Estimated by a model fitted to DFT

formula	functional	remark	W_sep [J/m2]
film of Hf2Si(001) on AgScSe2(10-10)	ML-estimated r2SCAN+rVV10	this method failed a lab check: work of separation	2.66
Fm-3m TiN(100) on P6/mmm TaB2(10-11)	ML-estimated r2SCAN+rVV10	-	1.76